Crystal	Symmetry	Theory	589 nm refractive index
tetragonal MnCrVO6	P42nm	ML-r2SCAN+U shifted to the HSE06 gap	3.57
GeMn2(PO4)2	C2/c	ML-r2SCAN+U shifted to the HSE06 gap	1.73
LaHP2O7	P21/c	ML-r2SCAN+U shifted to the HSE06 gap	1.62
Cu2GaSiSe2S2	P-1	ML-r2SCAN shifted to the HSE06 gap	2.91
monoclinic Cs2Rb3MoO6	C2/m	ML-r2SCAN shifted to the HSE06 gap	1.95
trigonal FrAlMo2O8	P-3m1	ML-r2SCAN shifted to the HSE06 gap	1.86
orthorhombic K2LiAsO4	Pbca	ML-r2SCAN shifted to the HSE06 gap	1.61
CaCoN3	C2/m	ML-r2SCAN shifted to the HSE06 gap	3.36
monoclinic K3ZrS3	C2/m	ML-r2SCAN+rVV10 shifted to the HSE06 gap	1.91
orthorhombic TaNb7O20	Immm	ML-r2SCAN shifted to the HSE06 gap	2.31
rhombohedral Bi3RhS6	R3m	ML-r2SCAN+rVV10 shifted to the HSE06 gap	4.54
triclinic C20H12Zn6O4	P-1	ML-r2SCAN+rVV10 shifted to the HSE06 gap	1.95
trigonal Rb7NbMo2S8	P3m1	ML-r2SCAN+rVV10 shifted to the HSE06 gap	2.38
Cs2MnBr4	Imma	ML-r2SCAN+U shifted to the HSE06 gap	1.77
monoclinic CaScCuTe3	P21/m	ML-r2SCAN+rVV10 shifted to the HSE06 gap	3.71
Cs2VBrF8	Immm	ML-r2SCAN shifted to the HSE06 gap	1.58
rhombohedral YH3F6	R3m	ML-r2SCAN shifted to the HSE06 gap	1.39
monoclinic C5H6NO7Ge3	P21	ML-r2SCAN+rVV10 shifted to the HSE06 gap	1.71
triclinic CoSb(AsS4)2	P-1	ML-r2SCAN+U shifted to the HSE06 gap	3.21
orthorhombic Ni2ZrF8	I222	ML-r2SCAN shifted to the HSE06 gap	1.56
rhombohedral Gd2H4Te	R-3m	ML-r2SCAN shifted to the HSE06 gap	3.11
rhombohedral Li3MnAu3S8	R-3m	ML-r2SCAN shifted to the HSE06 gap	3.51
Tl2HfTeO6	P-31c	ML-r2SCAN+U+rVV10 shifted to the HSE06 gap	2.16
tetragonal LiGeInF6	P42nm	ML-r2SCAN shifted to the HSE06 gap	1.65
orthorhombic K2SnSeO6	F222	ML-r2SCAN shifted to the HSE06 gap	1.74
rhombohedral K4NpPu3Se8	R-3m	ML-r2SCAN+rVV10 shifted to the HSE06 gap	2.64
monoclinic C8H10BrCl2N4	Pc	ML-r2SCAN+rVV10 shifted to the HSE06 gap	1.83
monoclinic BaZnO4	P21/c	ML-r2SCAN shifted to the HSE06 gap	1.82
monoclinic Ba3ClO7	C2	ML-r2SCAN shifted to the HSE06 gap	1.82
Cs2NiPu3O12	P-1	ML-r2SCAN+U shifted to the HSE06 gap	2.44
NiGe2SiO7	P21	ML-r2SCAN+U+rVV10 shifted to the HSE06 gap	1.80
cubic Ra2YNpO6	Fm-3m	ML-r2SCAN shifted to the HSE06 gap	2.02